Estimated by a model fitted to DFT

Pb (100)/Mo3Te4 (10-11) interface by surrogate r2SCAN+rVV10 -> work of separation 0.8 J/m²
PtSe2 (0001)/YB6 (111) interface by surrogate r2SCAN+rVV10 -> work of separation 0.7 J/m²
HfRu (110)/ZnO (11-20) interface by surrogate r2SCAN+rVV10 (remark: this method failed a lab check: work of separation) -> work of separation 2.8 J/m²
RbI (110)/Cu3VS4 (110) interface by surrogate r2SCAN+rVV10 -> work of separation 0.8 J/m²